{"compound": "monoclinic Ag2Al4Y3", "space_group": "C2/m", "method": "ML-r2SCAN", "dip reflectance [%]": 39}
{"compound": "SrZr4Zn5", "space_group": "P4/mmm", "method": "ML-r2SCAN", "dip reflectance [%]": 49}
{"compound": "hexagonal AlCuPr", "space_group": "P-62m", "method": "ML-r2SCAN", "dip reflectance [%]": 52}
{"compound": "LaNi2MnGe", "space_group": "P4/nmm", "method": "ML-r2SCAN", "dip reflectance [%]": 46}
{"compound": "tetragonal GaLi4Te5", "space_group": "I4/m", "method": "ML-r2SCAN+rVV10", "dip reflectance [%]": 20}
{"compound": "trigonal Ga2NiPt2Y", "space_group": "P-3m1", "method": "ML-r2SCAN", "dip reflectance [%]": 46}
{"compound": "orthorhombic AsLa5Se4", "space_group": "Immm", "method": "ML-r2SCAN+rVV10", "dip reflectance [%]": 12}
{"compound": "CaInFe8Ni6Pd4", "space_group": "F-43m", "method": "ML-r2SCAN", "dip reflectance [%]": 55}